Approximate values from a learned model for known or invented materials (not simulated directly)

ML-r²SCAN+D3 run on Ge–Sb–Te–Se glass (13 at.% Ge, 28 at.% Sb, 48 at.% Te and 11 at.% Se) (remark: a learned potential made the glass) finished: predicted E_g excluding tail states = 1.0 eV
ML-r²SCAN run on SiLaTaOx glass (Si:La:Ta = 43:33:24) (remark: a learned potential made the glass) finished: predicted band gap including tail states = 4.2 eV
ML-r²SCAN run on amorphous Al42Si35Y23 oxide (remark: a learned potential made the glass) finished: predicted band gap including tail states = 4.5 eV
ML-r²SCAN+D3 run on Ge–Sb–Te–Se glass (24 at.% Ge, 29 at.% Sb, 21 at.% Te and 26 at.% Se) (remark: a learned potential made the glass) finished: predicted E_g excluding tail states = 1.1 eV
ML-r²SCAN+D3 run on Ge–As–Se glass (19 at.% Ge, 13 at.% As and 68 at.% Se) (remark: a learned potential made the glass) finished: predicted E_g excluding tail states = 1.8 eV
ML-HSE run on SiSrMgOx glass (Si:Sr:Mg = 54:30:16) (remark: a learned potential made the glass) finished: predicted band gap including tail states = 5.4 eV
ML-HSE run on Ta-Si-Sr-O-N glass (cation ratio Ta:Si:Sr = 51:33:16, N/(N+O) = 0.4) (remark: a learned potential made the glass) finished: predicted band gap including tail states = 3.4 eV
ML-HSE run on Ge–As–Se–S glass (7 at.% Ge, 27 at.% As, 59 at.% Se and 7 at.% S) (remark: a learned potential made the glass) finished: predicted E_g excluding tail states = 2.3 eV
ML-r²SCAN run on Si-Al-O-N glass (cation ratio Si:Al = 93:7, N/(N+O) = 0.17) (remark: a learned potential made the glass) finished: predicted band gap including tail states = 4.1 eV
ML-r²SCAN run on titanium silicon oxide glass (Si/(Ti+Si) = 0.42) (remark: a learned potential made the glass) finished: predicted band gap including tail states = 3.1 eV
ML-HSE run on Si-Y-Al-La-O-N glass (cation ratio Si:Y:Al:La = 77:10:11:2, N/(N+O) = 0.12) (remark: a learned potential made the glass) finished: predicted band gap including tail states = 5.0 eV
ML-HSE run on amorphous Si6Sb7Te87 (remark: a learned potential made the glass) finished: predicted E_g excluding tail states = 1.2 eV
ML-r²SCAN+D3 run on Ga–Ge–Si glass (50 at.% Ga, 18 at.% Ge and 32 at.% Si) (remark: a learned potential made the glass) finished: predicted E_g excluding tail states = 1.6 eV
ML-HSE run on MgSrSiOx glass (Mg:Sr:Si = 61:27:12) (remark: a learned potential made the glass) finished: predicted band gap including tail states = 4.5 eV
ML-r²SCAN run on SiLaTiOx glass (Si:La:Ti = 36:32:32) (remark: a learned potential made the glass) finished: predicted band gap including tail states = 3.4 eV
ML-r²SCAN run on amorphous Si58Ta28Y14 oxynitride with 30% N (remark: a learned potential made the glass) finished: predicted band gap including tail states = 2.7 eV
ML-HSE run on Ga–As–Te–Se glass (7 at.% Ga, 15 at.% As, 50 at.% Te and 28 at.% Se) (remark: a learned potential made the glass) finished: predicted E_g excluding tail states = 1.4 eV
ML-HSE run on TaGeTiYOx glass (Ta:Ge:Ti:Y = 58:22:14:6) (remark: a learned potential made the glass) finished: predicted band gap including tail states = 4.5 eV
ML-r²SCAN+D3 run on amorphous As54Ga8S38 (remark: a learned potential made the glass) finished: predicted E_g excluding tail states = 1.5 eV
ML-r²SCAN+D3 run on Ga–Ge–S glass (15 at.% Ga, 11 at.% Ge and 74 at.% S) (remark: a learned potential made the glass) finished: predicted E_g excluding tail states = 1.9 eV
ML-r²SCAN+D3 run on amorphous Ge28Te62Se10 (remark: a learned potential made the glass) finished: predicted E_g excluding tail states = 1.0 eV
ML-r²SCAN run on silicon magnesium oxide glass (Mg/(Si+Mg) = 0.14) (remark: a learned potential made the glass) finished: predicted band gap including tail states = 4.7 eV
ML-r²SCAN run on MgAlSiOx glass (Mg:Al:Si = 49:35:16) (remark: a learned potential made the glass) finished: predicted band gap including tail states = 3.9 eV
ML-HSE run on amorphous Se55Sc45 oxide (remark: a learned potential made the glass) finished: predicted band gap including tail states = 4.6 eV